Approximate values from a learned model for materials that may not exist (not simulated directly).

- amorphous Si-Ti-O-N (cation ratio Si:Ti = 54:46, N/(N+O) = 0.23): ML-r2SCAN (remark: a learned potential made the glass) predicted band gap including tail states 2.1 eV
- (010)-oriented Hg$_7$CuIn$_2$Mg$_{15}$ surface in Pnma, no. 62: ML-RPBE N adsorption energy (RPBE) 0.0 eV
- In0.1875Ga0.8125As/GaAs0.875P0.125 on In0.25Ga0.75As(001): ML-HSE06 with spin–orbit coupling (remark: this method failed a lab check) CBO (GaAs$_{0.875}$P$_{0.125}$ relative to In$_{0.1875}$Ga$_{0.8125}$As) 0.2 eV
- RuW on top of amorphous Al$_2$O$_3$: ML-r2SCAN (remark: a learned potential made the glass) unrelaxed interfacial separation energy per unit area 2.0 J/m²
- NiNdSb in F-43m, no. 216, $\mathrm{Vac_{Ni}}$ center, in the growth that favours it most: ML-r2SCAN with HSE06 band edges (remark: further charges may be stable) formation energy for E$_F$ in the middle of the band gap 0.1 eV
- Co$_2$LiS$_4$ in Fd-3m, no. 227: ML-r2SCAN formation energy from the elements -0.7 eV per atom
- Ga$_6$Zr$_{12}$LuN$_4$ in P6$_2$22, no. 180: ML-r2SCAN intrinsic resistivity at 300 K 110 uOhm cm
- amorphous Al–N–H (55 at.% Al, 24 at.% N and 21 at.% H, 2.310 g/cc): ML-r2SCAN (remark: a learned potential made the glass) static relative permittivity ε$_r$ 11